Surrogate-model predictions

{"compound": "Cu3Au (100) [Pm-3m] deposited on CrB4 (101) [Pnnm]", "method": "ML-r2SCAN+rVV10", "work of separation [J/m²]": 3.5}